# Learned estimates of DFT results for materials that may not exist

When monoclinic BiZn3(CO3)4 (space group C2, no. 5) is calculated with ML-HSE06, the electronic zero-frequency reflectivity R(0) is 0.091. We ran ML-r2SCAN+U and HSE06 on orthorhombic CaCe2O4 (space group Pnma, no. 62) and found that its electronic zero-frequency reflectivity R(0) is 0.114. When triclinic IrV(PO4)3 (space group P1, no. 1) is calculated with ML-HSE06, the electronic zero-frequency reflectivity R(0) is 0.126. When triclinic Ca(PF6)F (space group P-1, no. 2) is calculated with ML-HSE06, the electronic zero-frequency reflectivity R(0) is 0.0281. When MgMnGe2O6 (space group C2/c) is calculated with ML-HSE06, the electronic zero-frequency reflectivity R(0) is 0.083. We ran ML-HSE06 on monoclinic KSmTeO3 (space group C2/m, no. 12) and found that its electronic zero-frequency reflectivity R(0) is 0.100. When monoclinic RaSe3 (space group P2_1/m, no. 11) is calculated with ML-r2SCAN and r2SCAN+rVV10, the electronic zero-frequency reflectivity R(0) is 0.198. When triclinic ScAlGeO5 (space group P-1, no. 2) is calculated with ML-r2SCAN, the electronic zero-frequency reflectivity R(0) is 0.099. We ran ML-r2SCAN on Li2SbPO2F6 (space group P1) and found that its electronic zero-frequency reflectivity R(0) is 0.0429. When rhombohedral CdCr2SnO6 (space group R3, no. 146) is calculated with ML-HSE06, the electronic zero-frequency reflectivity R(0) is 0.134. We ran ML-r2SCAN+U and HSE06 on CaCe(PO4)2 (space group C2) and found that its electronic zero-frequency reflectivity R(0) is 0.093. We ran ML-r2SCAN and HSE06 on triclinic Mg4CdSi12Hg3Ge4O40 (space group P1, no. 1) and found that its electronic zero-frequency reflectivity R(0) is 0.0665. We ran ML-HSE06 on Na2PtBr6 (space group Cc) and found that its electronic zero-frequency reflectivity R(0) is 0.105. When tetragonal Na2La2Zr3O10 (space group I4/mmm, no. 139) is calculated with ML-r2SCAN, the electronic zero-frequency reflectivity R(0) is 0.106. When orthorhombic Sr(PF6)F (space group Imma, no. 74) is calculated with ML-HSE06, the electronic zero-frequency reflectivity R(0) is 0.0250. When rhombohedral Mg3Zn3Ga4S12 (space group R3, no. 146) is calculated with ML-HSE06, the electronic zero-frequency reflectivity R(0) is 0.138. We ran ML-r2SCAN on Na2Lu2Ti3O10 (space group P3) and found that its electronic zero-frequency reflectivity R(0) is 0.129. When Al2SbP (space group P-4m2) is calculated with ML-HSE06, the electronic zero-frequency reflectivity R(0) is 0.242. When Ca2ZrMoO6 (space group P-1) is calculated with ML-HSE06, the electronic zero-frequency reflectivity R(0) is 0.137. We ran ML-HSE06 on monoclinic CsHSe2O6F2 (space group C2/c, no. 15) and found that its electronic zero-frequency reflectivity R(0) is 0.0438. When orthorhombic ZrP2S7 (space group Fddd, no. 70) is calculated with ML-HSE06, the electronic zero-frequency reflectivity R(0) is 0.151. When NaLa(AsO4)F (space group C2/c) is calculated with ML-HSE06, the electronic zero-frequency reflectivity R(0) is 0.0660. When trigonal SrZn2F6 (space group P-31m, no. 162) is calculated with ML-r2SCAN+U and HSE06, the electronic zero-frequency reflectivity R(0) is 0.0330. When triclinic Ba2As6O11 (space group P1, no. 1) is calculated with ML-HSE06, the electronic zero-frequency reflectivity R(0) is 0.089. When orthorhombic K2Na4ZnCd2O6 (space group Amm2, no. 38) is calculated with ML-HSE06, the electronic zero-frequency reflectivity R(0) is 0.078. We ran ML-HSE06 on rhombohedral indium fluoride (space group R-3c, no. 167) and found that its electronic zero-frequency reflectivity R(0) is 0.0356. We ran ML-HSE06 on Sr2VN3 (space group P-1) and found that its electronic zero-frequency reflectivity R(0) is 0.163. We ran ML-r2SCAN on tetragonal Ra5B4SO14 (space group P4/mnc, no. 128) and found that its electronic zero-frequency reflectivity R(0) is 0.075. We ran ML-r2SCAN and HSE06 on orthorhombic Sr3MnCuF11 (space group Cmce, no. 64) and found that its electronic zero-frequency reflectivity R(0) is 0.0401. When tetragonal Mg4GeSi (space group P4/mmm, no. 123) is calculated with ML-r2SCAN, the electronic zero-frequency reflectivity R(0) is 0.322. When hexagonal Th(SeO3)(SeO4) (space group P6_1, no. 169) is calculated with ML-r2SCAN, the electronic zero-frequency reflectivity R(0) is 0.070. We ran ML-HSE06 on monoclinic Co2(AsO4)Br (space group P2_1/m, no. 11) and found that its electronic zero-frequency reflectivity R(0) is 0.097.